Estimated by a model fitted to DFT

With estimated r2SCAN, we obtain for Ba_i in charge state +2 in SiC [F-43m] (3C) a hopping barrier for long-range diffusion of 1.87 eV.
Calculations on vacancy-assisted Ca on Sc sites (with V_Sc), q = -4 in Sc2O3 [Ia-3] (bixbyite) with ML-estimated r2SCAN yield a diffusion barrier of 2.59 eV.
Calculations on diffusing Cr interstitials with charge +2 in zinc-blende CdTe with ML-estimated r2SCAN yield a diffusion barrier of 0.63 eV.
With surrogate r2SCAN, we obtain for interstitial phosphorus diffusion in La2O3 [P-3m1] (hexagonal, charge +1) a migration enthalpy of 1.2 eV.
With ML-HSE06, we obtain for vacancy-mediated germanium diffusion in CaF2 [Fm-3m] (fluorite-type, on Ca's site, paired with a vacancy of Ca, charge -2) a rate-limiting migration barrier of 1.8 eV.
Calculations on Co migration by the interstitial mechanism in ZnSe [F-43m] (zinc-blende, charge +3) with ML-predicted r2SCAN yield a migration enthalpy of 0.85 eV.
Calculations on the -4 state of Ta_Ga–V_Ga pair in GaN (wurtzite) with ML-estimated r2SCAN yield a long-range migration barrier of 2.3 eV.
With ML-predicted r2SCAN, we obtain for Mg interstitial [+2] in tetragonal ZrO2 a migration barrier of 2.06 eV.